Estimated by a model fitted to DFT

Calculations on Im-3m Nb(110) on P42/mnm SnO2(100) with surrogate r2SCAN+rVV10 (remark: this method failed a lab check: work of separation) yield an ideal work of separation (W_sep) of 4.4 J/m².
Calculations on a ZrTe(11-20)/NdZn(100) junction with surrogate r2SCAN+rVV10 yield an ideal work of separation (W_sep) of 1.9 J/m².
Calculations on a Ta(110) coating on LaGaO3(010) with surrogate r2SCAN+rVV10 (remark: this method failed a lab check: a work of adhesion's change between two substrates) yield a separation work of 3.5 J/m².
Calculations on an Ir(100)/AlGaAs2(100) [zincblende (110)] junction with surrogate r2SCAN+rVV10 (remark: this method failed a lab check: work of separation) yield an ideal work of separation (W_sep) of 3.7 J/m².
With surrogate r2SCAN+rVV10, we obtain for a Zr(0001) coating on VB(101) (remark: this method has passed no lab check, and failed one on pairs that react) a separation work of 4.2 J/m².
With surrogate r2SCAN+rVV10, we obtain for a ZrSiS(001)/Ni2Si(101) junction an ideal work of separation (W_sep) of 1.4 J/m².
With surrogate r2SCAN+rVV10, we obtain for a tetragonal YSi2(103)/Pt2Si(112) junction an ideal work of separation (W_sep) of 2.5 J/m².
Calculations on a PrHg(110)/MoP2(021) junction with surrogate r2SCAN+rVV10 yield an ideal work of separation (W_sep) of 2.3 J/m².
Calculations on a NbP(103)/RbDyO2(10-14) junction with surrogate r2SCAN+rVV10 (remark: this method failed a lab check: work of separation) yield an ideal work of separation (W_sep) of 1 J/m².
With surrogate r2SCAN+rVV10, we obtain for a Ni3P(110)/KSnAs(10-10) junction (remark: this method failed a lab check: work of separation) an ideal work of separation (W_sep) of 1.3 J/m².
With surrogate r2SCAN+rVV10, we obtain for a ZrGeO4(001)/K2PtS2(001) junction an ideal work of separation (W_sep) of 0.6 J/m².
With surrogate r2SCAN+rVV10, we obtain for an AlF3(01-12)/AlGaN2(010) [wurtzite (10-10)] junction an ideal work of separation (W_sep) of 1 J/m².
With surrogate r2SCAN+rVV10, we obtain for a GaSe(0001) [P63/mmc]/Tb2O2Te(101) junction an ideal work of separation (W_sep) of 0.4 J/m².
With surrogate r2SCAN+rVV10, we obtain for a TaB2(0001)/Co2B(101) junction an ideal work of separation (W_sep) of 5.3 J/m².
With surrogate r2SCAN+rVV10, we obtain for an Al(110)/YCuS2(001) junction (remark: this method failed a lab check: work of separation) an ideal work of separation (W_sep) of 0.7 J/m².
With surrogate r2SCAN+rVV10, we obtain for a NaNO3(0001)/B(10-11) junction an ideal work of separation (W_sep) of 1.9 J/m².